The following values are all machine-learning estimates of the named functional's results, rather than calculations or measurements. Some random noise has been added.

The binding energy (drop in energy from two distant neutral defects to one neutral pair) obtained with ML-estimated HSE06 for a pair of adjacent defects in LaAlO3 comprising the H interstitial and the Cu_i defect is 1.3 eV.
The ML-estimated HSE06 number for the pair binding strength (energy by which the neutral pair lies below its separate neutral constituents) of wurtzite GaN with a vacant N site sitting right next to Mn substituting for Ga is about 0.8 eV.
The binding energy (drop in energy from two distant neutral defects to one neutral pair) that ML-estimated HSE06 assigns to the Sb-on-F substitution in the first coordination shell of an interstitial O atom in fluorite CaF2 is 5.3 eV.
The ML-estimated HSE06 number for the neutral-pair binding energy (positive when the pair is more stable than its separate neutral parts) of the nearest-neighbour configuration of Sn substituting for Ti and a single S atom replacing O in anatase TiO2 is 0.43 eV.
ML-estimated HSE06 | the first-neighbour pair formed by Co on the B sublattice and Pt substituting for B in cubic BN | complex binding energy (sum of the two neutral formation energies minus that of the neutral pair) | 2.0 eV
System: the 1NN complex of substitutional Se on the As site with Fe substituting for Ga in zinc-blende GaAs (remark: all defects neutral); functional: ML-estimated HSE06; pair binding energy: 0.4 eV.
Within ML-estimated HSE06, the defect-defect binding energy for a single Al vacancy immediately neighbouring Au at an interstitial site in LaAlO3 (remark: all defects neutral) comes to 5.8 eV.
Entry for the nearest-neighbour configuration of a single Sr atom replacing Si and Ga at a site normally held by Si in 3C-SiC (remark: all defects neutral): ML-estimated HSE06 defect-defect binding energy = 0.2 eV.
What does ML-estimated HSE06 give for the binding energy (neutral pair relative to its separate neutral parts, positive if bound) of substitutional Sc on the Si site and the C_N substitutional defect side by side in Si3N4? 0.4 eV.
The ML-estimated HSE06 value of the binding energy (separated minus paired, all defects neutral) for substitutional Zn on the Zr site with a single Pd atom replacing Zr as its nearest neighbour in ZrSiO4 is 0.78 eV.
The complex binding energy (sum of the two neutral formation energies minus that of the neutral pair) for the 1NN complex of a single W atom replacing Ga with Bi substituting for N in wurtzite GaN, according to ML-estimated HSE06, is 0.7 eV.
In ML-estimated HSE06, the association energy (energy released on pairing, with all species neutral) associated with one O atom in place of a host As atom next to a single C interstitial in In0.5Ga0.5As, with In and Ga in alternate (001) planes (the real alloy is mostly random) is 2.4 eV.
Q: What is the ML-estimated HSE06 binding energy (energy released when two neutral defects form a neutral pair) for the first-neighbour pair formed by substitutional In on the Zn site and one C atom in place of a host Zn atom in ZnSe (F-43m)? A: 0.80 eV.
Q: What is the ML-estimated HSE06 pair binding energy for the Be-on-Zn substitution and P at a site normally held by Te side by side in ZnTe (remark: all defects neutral)? A: 0.6 eV.
Entry for a vacant Ti site and Sb substituting for Ti side by side in tetragonal SrTiO3: ML-estimated HSE06 binding energy (separated minus paired, all defects neutral) = 3.6 eV.
